A machine-learned model estimated all of the following values to approximate the stated functional; they are not calculations or measurements. Some random noise has been added.

This section concerns the Ni(111)/Hf-terminated SrHfO3(101) (orthorhombic perovskite type) boundary decorated with an amount of silicon equivalent to 0.64 ML (remark: not checked against measurements), whose work of adhesion (energy per area to part the interface into relaxed surfaces, leaving the impurity where the energy is lower) in estimated r2SCAN is 0.6 J m⁻².
In the estimated r2SCAN+rVV10 description of CuZn(110) on Ni2Si(210) (Co2Si type) with chromium at an areal density of 8.1 nm^-2 where the two meet (remark: this method has passed no lab check, and failed one on pairs that react), the relaxed separation energy per unit area is 3.19 J m⁻².
Density functional theory with estimated r2SCAN puts the work of separation after relaxation for a film of Ir(111) on Na2O(111) (antifluorite type) with 7.7e14 atoms/cm² of sulfur at the interface (remark: not checked against measurements) at 0.3 J m⁻².
For Ge on Si's site next to interstitial Ru in diamond cubic Si (Fd-3m), estimated HSE06 gives the binding energy (positive if they attract) (between neutral defects) as 0.15 eV.
The predicted E_bind (energy cost of separating the pair) for neutral pair from neutral constituents for Br on O's site next to Mo on Al's site in α-Al2O3 (R-3c), using estimated HSE06, is 1.13 eV.
For reference, the estimated HSE06 binding energy (positive if they attract) (between neutral defects) for the V_O–Ga_Ge center in rutile GeO₂ (P4₂/mnm) is 2.7 eV.
Going by estimated HSE06, the binding energy of the complex (positive = bound) for neutral defects for the Ag(i)–Vac(Si) center in 4H-SiC should be about 9.1 eV.
Evaluating the interfacial work of separation for TiN(001) on PtSi(111) (MnP type) with chromium impurities at 4.5e14 cm⁻² between them (remark: not checked against measurements) with estimated r2SCAN gives about 1.9 J m⁻².
For arsenic substituting for Si at the buried interface of Mg-covered SiGe(110) (remark: an idealized interface), estimated r2SCAN gives the best-site segregation energy (interface minus semiconductor interior) as about -1.2 eV.
